Estimated by a model fitted to DFT

Task: estimate the ML-predicted r²SCAN+rVV10 result for tetragonal Cu2HgSiTe4(103) covered by MoSi2-type TaNi2(001) (remark: this method failed a lab check: work of separation).
Answer: W_sep 2.74 J m-2